Machine-learning estimates, not calculations

formula & space group & system & method & migration barrier [eV] \\
\hline
SiC & P63mc & Lu migration by the vacancy mechanism, 4H, on Si's site, paired with a vacancy of Si, charge -2 & ML-predicted r2SCAN & 3.62 \\